Read every value below as a machine-learned estimate of what the stated method would give, not as a calculation or measurement. Some random noise has been added.

ML-predicted HSE06 puts the pair binding energy for an extra Co atom between lattice sites directly beside a single Mo interstitial in germanium (remark: all defects neutral) at about 1.26 eV.
In ML-predicted r2SCAN, the segregation energy (best interface site versus semiconductor bulk, negative values favour pile-up) associated with Zn on the Si sublattice at the buried interface of amorphous SnO2-covered Si(001) (remark: an idealized interface; a learned potential made the glass) is -1.4 eV.
[ML-predicted HSE06] The defect binding energy (pair and separate parts all uncharged, positive means bound) for interstitial F in the first coordination shell of an extra Sc atom between lattice sites in α-Al2O3 is 6.85 eV.
The ML-predicted HSE06 data give the pair stabilization energy (energy saved by combining two neutral defects into a neutral complex) for an interstitial N atom with one Mg atom in place of a host Ti atom as its nearest neighbour in rutile TiO2 as 2.3 eV.
When the Ta interstitial at the interface of SiGe(001) with an overlayer of YGe (remark: an idealized interface) is treated with ML-predicted r2SCAN, the segregation energy (minimum dopant energy over interface sites minus its energy within the semiconductor) is about -1.9 eV.
ML-predicted HSE06 puts the pair binding strength (energy by which the neutral pair lies below its separate neutral constituents) for a complex of substitutional S on the O site and a vacant Hf site at nearest-neighbour separation in HfSiO4 at 5.68 eV.
Using ML-predicted r2SCAN, we find that the best-site segregation energy for Ge substituting for Si sitting between the V2B3 film and the Si(001) surface (remark: an idealized interface) is 0.0 eV.
The segregation energy (negative when the best interface site is more stable than a site inside the semiconductor) for one Co atom in an interstitial position at the interface of Si(001) with an overlayer of V3Ge (relaxed from COD 1538974) (remark: an idealized interface), according to ML-predicted r2SCAN, is -2.4 eV.
We report the ML-predicted HSE06 binding energy (separated minus paired, all defects neutral) for a pair of adjacent defects in rutile SnO2 comprising Fe at an interstitial site and As occupying one O site as about 1.76 eV.
In the case of the Sr_Si substitutional defect adjacent to an interstitial Hf atom in 4H-SiC, the binding energy (neutral pair relative to its separate neutral parts, positive if bound) from ML-predicted HSE06 is 4.3 eV.
Q: What is the ML-predicted r2SCAN segregation energy per atom (most stable interface position minus a position inside the semiconductor) for Hf at an interstitial site located at the Ge(110)/Er3Si5 boundary (remark: an idealized interface)? A: -2.5 eV.
Going by ML-predicted r2SCAN, the interface segregation energy (lowest-energy interface site minus semiconductor bulk site) for C at an interstitial site at the Ge(110) face beneath a layer of Ni3Ge (remark: an idealized interface) should be -1.9 eV.
For a system consisting of Zn on the Si sublattice where amorphous Ti0.8B0.2O1.63N0.18 meets SiGe(001) (remark: an idealized interface; a learned potential made the glass), the ML-predicted r2SCAN interface segregation energy (lowest-energy interface site minus semiconductor bulk site) is -0.2 eV.
The value we adopt for the ML-predicted HSE06 defect binding energy (pair and separate parts all uncharged, positive means bound) of Na on the Zn sublattice and the V_S defect in adjacent positions in the zinc-blende ZnS lattice is about 4.1 eV.
The ML-predicted HSE06 result for the pair binding energy (neutral charge states, negative if unbound) of a pair of adjacent defects in litharge-type SnO comprising an extra Zr atom between lattice sites and a vacancy on the Sn sublattice is 3.0 eV.
Note on the In(101)/Hf-ended HfB2(0001) (aluminium diboride structure) stack with C at a dose of 9.2e14 cm^-2 between the layers (remark: this method has passed no lab check, and failed one on pairs that react): relaxed adhesion energy (work per area to split the interface, minimized over which surface keeps the impurity) with ML-predicted r2SCAN+rVV10 is 2.0 J/m2.
In ML-predicted HSE06, the association energy (energy released on pairing, with all species neutral) associated with the nearest-neighbour pair of S substituting for Te and W at an interstitial site in ZnTe is about 0.42 eV.
This section concerns Ir(111) on Fe2P-type Pd2Si(0001) with B at 4.6 atoms per nm² where the two meet (remark: this method has passed no lab check, and failed one on pairs that react), whose interfacial work of separation in ML-predicted r2SCAN+rVV10 is 3.7 J/m2.
